NaIn4Ga8Ge3 (Pm)
functional: ML-r2SCAN meta-GGA
ħω_p: 4.50 eV